Machine-learning estimates, not calculations

With surrogate HSE06, we obtain for the complex formed by Cr at an interstitial site and Hf replacing La in A-type lanthana an association energy ((Hf$_{La}$-Cr$_{i}$)$^{5+}$ from Hf$_{La}^{+}$ + Cr$_{i}^{4+}$, positive if bound) of 0.33 eV.
Calculations on the complex formed by the O vacancy and As replacing O in bixbyite indium(III) oxide (#206) with ML-predicted HSE06 yield an association energy ((As$_{O}$-V$_{O}$)$^{3+}$ from As$_{O}^{+}$ + V$_{O}^{2+}$, positive if bound) of 0.21 eV.
With ML-HSE06, we obtain for the complex formed by Na replacing Sn and Ga replacing O in alpha-tin monoxide (#129) an association energy ((Ga$_{O}$-Na$_{Sn}$)$^{2+}$ from Ga$_{O}^{3+}$ + Na$_{Sn}^{-}$, positive if bound) of 1.3 eV.
With ML-estimated HSE06, we obtain for the complex formed by P replacing Si and Ag replacing Si in α-quartz silica (remark: shallow levels aren't counted) a (−/2−) level relative to the valence band maximum of 3.59 eV.
Calculations on migration of the S interstitial in 4H-silicon carbide (#186) (q = -2) with ML-r2SCAN yield a migration barrier of 1.55 eV.
With estimated r2SCAN, we obtain for Ni-vacancy-assisted migration of Ni-site O in orthorhombic nickel monosilicide (#62) a migration barrier of 1.96 eV.
Calculations on the complex formed by Sn replacing Si and B replacing Ge in zinc-blende Si$_{0.5}$Ge$_{0.5}$ (ordered mixed crystal) with estimated HSE06 yield an association energy (neutral pair from neutral constituents, positive if bound) of 0.2 eV.
Calculations on Cr migration by the interstitial mechanism in ZnTe (F-43m) (zinc-blende, charge +1) with estimated r2SCAN yield a migration barrier of 0.57 eV.
With ML-HSE06, we obtain for the complex formed by Li at an interstitial site and Sb replacing Ge in rutile germania (#136) an association energy ((Sb$_{Ge}$-Li$_{i}$)$^{2+}$ from Sb$_{Ge}^{+}$ + Li$_{i}^{+}$, positive if bound) of -0.36 eV.
With ML-r2SCAN, we obtain for Pd migration by the interstitial mechanism in ZnSe (F-43m) (zinc-blende, charge 0) a migration barrier of 0.47 eV.
With ML-estimated HSE06, we obtain for the complex formed by Sr replacing Y and Mo replacing Y in cubic yttria (#206) (remark: shallow levels aren't counted) a (2+/+) level relative to the valence band maximum of 2.06 eV.
With ML-estimated HSE06, we obtain for the complex formed by F at an interstitial site and Na replacing Zr in baddeleyite (zirconium dioxide) (remark: shallow levels aren't counted) a (2−/4−) level relative to the valence band maximum of 2.39 eV.
With ML-HSE06, we obtain for the complex formed by the O vacancy and S replacing O in cubic scandia an association energy ((S$_{O}$-V$_{O}$)$^{+}$ from S$_{O}^{0}$ + V$_{O}^{+}$, positive if bound) of 0.47 eV.
Calculations on Ga-vacancy-assisted migration of Ga-site Mn in zinc-blende gallium antimonide (#216) (q = +2) with estimated r2SCAN yield a migration barrier of 1.51 eV.
Calculations on the complex formed by I replacing N and Al replacing B in hexagonal boron nitride with estimated HSE06 (remark: shallow levels aren't counted) yield a (+/0) level relative to the valence band maximum of 3.6 eV.
With ML-predicted HSE06, we obtain for Cl on S's site next to Sc on W's site in 2H-WS2 (P63/mmc) an association energy ((Cl$_{S}$-Sc$_{W}$)$^{-}$ from Cl$_{S}^{+}$ + Sc$_{W}^{2-}$, positive if bound) of 1.56 eV.